CrTh2WN6 (space group Fm-3m) was studied in ML-PBEsol, where its predicted band gap equals 0.00 eV.